amorphous La$_{0.7}$Ba$_{0.3}$O$_{1.35}$/4H-SiC heterojunction by ML-r2SCAN with hybrid band edges (remark: a learned potential made the glass; this method failed a lab check) => electron barrier -0.2 eV
Zr$_{2}$ON$_{2}$ (C2/m), H replacing Zr by an ML model of the study of a defect (r2SCAN, against HSE06's band edges) (remark: further charges may be stable) => defect's formation energy in mid-gap, under the growth that favours it 3.5 eV
Ir(001) on YF3(010) (β-YF3 structure) by ML-r2SCAN+rVV10 (remark: this method failed a lab check) => work of separation 0.5 J/m²
Y$_{2}$Ni$_{2}$In (Cmmm), (010) slab by ML-r2SCAN => surface energy 1.3 J/m²
SrV$_{7}$O$_{12}$ (Im$\bar{3}$) by ML-r2SCAN+U => predicted band gap 0.0 eV
CaYGaO4 (Pnma) by ML-r2SCAN => shear modulus 59 GPa
GaOF (Cmcm) by ML-r2SCAN+U+rVV10 => predicted band gap 3.6 eV
amorphous 92MgO·5SrO·3HfO$_{2}$ by ML-r2SCAN+rVV10 (remark: a learned potential made the glass) => density 3.4 g/cm³
RbLaMgTe$_{3}$ (Cmcm) by ML-r2SCAN => formation energy -1.5 eV per atom
La$_{2}$CoNi$_{2}$ (C2/m), (023) slab by ML-r2SCAN => work function 2.8 eV
LuNb4Ag3O12 (P2/c) by ML-HSE06 => predicted band gap 0.1 eV
Sc$_{2}$In$_{3}$Fe$_{3}$Si$_{4}$ (Pmmn) by ML-r2SCAN => formation energy -0.3 eV per atom